These calculated values have been blurred a little, so none is exact

h-BN (P63/mmc), Al substituting for B as a nearest neighbour of Al substituting for B | approximate HSE06 | stabilization energy of the pair in Al_B(0) + Al_B(0) + h⁺ → Al_B–Al_B(+1) 0.77 eV
LaAlO3 (R-3c), Be on interstitial sites in the +2 charge state, rhombohedral | approximate r2SCAN | activation energy for migration (in all three dimensions) 0.51 eV